Properties predicted by machine learning for materials that may not exist

Compound & Symmetry & Theory & Remark & top zone-centre optical mode [1/cm] \\
\hline
SrCaNb2O7 & P-1 & ML-r²SCAN & without LO-TO splitting & 881 \\